crystal  symmetry  functional  remark  result
monoclinic scandium tantalate (11-1) covered by tetragonal molybdenum disilicide (001)  -  ML-r2SCAN+rVV10 with HSE06 band edges  this method failed a lab check  n-SBH 1.29 eV
C18H13AuFP  P-1, no. 2  ML-HSE06  -  predicted electronic band gap 4.03 eV
CCr2HfP  Cmcm, no. 63  ML-PBEsol  -  room-temperature resistivity 63 uOhm cm
Nb0.64Sr0.36O1.96 glass  -  ML-r2SCAN+rVV10  a learned potential made the glass  dens. 4.55 g/cm3